## monolayer TiS3/HfN(100) interface
ML-r2SCAN+rVV10 results
unrelaxed work of separation W_sep: 3.55 J/m^2